Surrogate-model predictions

- wurtzite aluminium nitride, C$_{N}$-Mn$_{Al}$ associate: ML-HSE06 (remark: shallow levels aren't counted) transition level above valence band (+1/0) 1.67 eV